Estimated by a model fitted to DFT

Crystal & Method & Remark & W$_{sep}$ [J/m2] \\
\hline
Pm-3m NdCd(100) on Fm-3m NdS(100) & estimated r²SCAN+rVV10 & - & 1.22 \\
cubic titanium carbide (100)/hexagonal lithium phosphide (0001) junction & estimated r²SCAN+rVV10 & this method failed a lab check: work of separation & 0.73 \\
P21/m ZrTe3(001) on Fm-3m Rh(100) & estimated r²SCAN+rVV10 & - & 2.07 \\
fcc aluminum(110)/rhombohedral RbLaO$_{2}$(10$\bar{1}$4) junction & estimated r²SCAN+rVV10 & this method failed a lab check: work of separation & 1.04 \\